However they are worded, all statements below give machine-learned estimates of the named method's results, not calculations or measurements. Some random noise has been added.

For the binding energy (positive if they attract) (between neutral defects) for a complex of Mg replacing Hf and a F interstitial defect in ZrHfO4 (No. 7, ordered alloy), the ML-HSE06 value is 0.7 eV.
The predicted Eb (energy cost of separating the pair) for neutral defects for a complex of an interstitial fluorine atom and carbon at the germanium position in zincblende Si0.5Ge0.5 (an ordered alloy), using ML-HSE06, is about 1.0 eV.
This section concerns Ni(001) in contact with corundum-type Al2O3(11-20) across an interface containing B at 9.8 atoms per nm² (remark: not checked against measurements), whose interfacial work of separation (both surfaces relaxed, impurity retained by the one that binds it more strongly) in ML-r²SCAN is about 1.1 J/m2.
With ML-r²SCAN, the relaxed work of separation for Pt(111) bonded to ZnO(11-20) with 2.3e14 atoms/cm² of C in between (remark: not checked against measurements) is 1.4 J/m2.
